Surrogate-model predictions for real and hypothetical materials (not calculations):

CsScMo2O8 [P-3m1], Pd_Sc
functional: ML-DFT-HSE06
remark: further charges may be stable
(0/−1) CTL above the VBM: 2.85 eV

Li7VNi8C4 [R-3m]
functional: ML-DFT-r2SCAN
remark: without LO-TO splitting
ω_max(Γ): 1000 1/cm

TaB2(10-11)/BiI3(01-12) contact
functional: ML-r2SCAN+rVV10 with HSE06 band edges
remark: this method failed a lab check
φ_Bn: 0.22 eV

NiSi/ZnTe(110) interface
functional: ML-DFT-r2SCAN
interfacial energy per unit area (γ_int): 1.41 J/m²

FrAs4O6Br [P-421m]
functional: ML-r2SCAN+rVV10
effective mass of electrons: 0.76 m₀

(130)-oriented LaSc2Se4 surface [Cmcm]
functional: ML-DFT-r2SCAN
surface energy: 0.49 J/m²

SrSb2Te4 [C2/m], pair of Te_Sr and Sr_Te antisite defects, charge: 0
functional: ML-r2SCAN+rVV10
site-exchange energy for two neighboring atoms: 2.04 eV

TlBaSeBr [R3m]
functional: ML-r2SCAN+rVV10
effective mass of electrons: 0.71 m₀